We used a machine-learned model to estimate what the named method would give for every value below; these are not calculations or measurements. Some random noise has been added.

Our ML-HSE06 estimate of the binding energy (separated minus paired, all defects neutral) for a substitutional Ru atom as a nearest neighbour of interstitial N in germanium is about 1.43 eV.
With the ML-r2SCAN functional, the segregation energy (energy change on moving the dopant from inside the semiconductor to its most stable interface site) for one Sb atom in place of a host Si atom at the amorphous Si0.6Ca0.4O1.16N0.29/SiGe(001) interface (remark: an idealized interface; a learned potential made the glass) works out to -0.1 eV.
At the ML-r2SCAN level, the dopant segregation energy (best interface site relative to the semiconductor interior, negative if the interface is preferred) for Bi on the Si sublattice at the interface between Rh2Ge and SiGe(001) (remark: an idealized interface) is -1.4 eV.
ML-r2SCAN predicts the work of separation for a film of In(101) on SrO(001) (rock salt structure) with 3.4 F atoms per square nanometre at the interface (remark: not checked against measurements) to be about 0.9 J/m2.
When the Cu_i defect at the interface of Er5Si3 (Mn5Si3 type) on Si(001) (remark: an idealized interface) is treated with ML-r2SCAN, the minimum segregation energy (interface minus semiconductor interior, at the most favourable site) is -1.76 eV.
The predicted relaxed separation work (lower of the values for leaving the impurity on the film or on the substrate) for the Rh(001)/ThO2(111) (fluorite structure) stack with 5.5 atoms/nm² of Ti between the layers (remark: this method failed a lab check: a work of adhesion's change between two substrates), using ML-r2SCAN+rVV10, is 1.80 J/m².
Applied to the Mn interstitial located at the SiGe(001)/Zr2Si boundary (remark: an idealized interface), ML-r2SCAN gives the dopant segregation energy (positive if the dopant prefers the semiconductor interior to every interface site) as -1.7 eV.
The ML-HSE06 value of the binding energy for one Sb atom in place of a host Ti atom as a nearest neighbour of Mo at an interstitial site in TiO2 (P42/mnm) (remark: all defects neutral) is -0.3 eV.
We consider a film of Sn(100) on Hf-ended aluminium diboride-type HfB2(0001) with 12.7 atoms/nm² of S at the interface (remark: not checked against measurements), for which the ML-r2SCAN film-substrate work of separation (including relaxation, with the impurity remaining on the surface where it is more stable) is about 0.4 J/m2.
The ML-HSE06 prediction for the binding energy (separated minus paired, all defects neutral) of the nearest-neighbour pair of a single Ge vacancy and Sc substituting for Si in SiGe, ordered as zinc blende (the real alloy is random) is 2.5 eV.
Within ML-r2SCAN, the dopant segregation energy for Bi substituting for Si placed at the amorphous Hf2La2O7-on-Si(001) interface (remark: an idealized interface; a learned potential made the glass) comes to about -0.23 eV.
The short answer is that the ML-HSE06 pair binding energy (energy of the isolated neutral defects minus that of the neutral pair) for an interstitial Na atom and As at a site normally held by Sr on neighbouring sites in tetragonal SrTiO3 is about 1.56 eV.
Evaluating the dopant segregation energy (best interface site relative to the semiconductor interior, negative if the interface is preferred) for an extra Mn atom between lattice sites located at the Ge(110)/Ta boundary (remark: an idealized interface) with ML-r2SCAN gives -4.88 eV.
Note on the product of an adsorbed H atom falling into the Mo vacancy in monolayer MoTe2: neutral-pair binding energy with ML-HSE06 is 1.2 eV.
